Na2LaAcO2N2H2 (P-3m1, No. 164), (01-12) slab, from the bulk band edges
functional: ML-DFT-r2SCAN
ionization energy: 3.27 eV

Zr5BN4 (P3m1, No. 156)
functional: ML-DFT-r2SCAN
shear modulus G: 149 GPa